{"compound": "Sr16H20ReNO2", "space_group": "P-1", "method": "ML-r2SCAN+rVV10", "electron band mass [mₑ]": 2.07}
{"compound": "calcium indium oxide Ca3In2O6", "space_group": "R3m, no. 160", "method": "ML-r2SCAN meta-GGA", "bulk modulus B_0 [GPa]": 116}